ML-DFT (r2SCAN) predicts that Zn3InGaO6 (R3m) has a heat of formation of -1.80 eV atom⁻¹. ML-DFT (r2SCAN) predicts that PuBiLi<sub>2</sub>O<sub>6</sub> (No. 148) (remark: without LO-TO splitting) has a highest Γ-point phonon frequency of 691 cm⁻¹.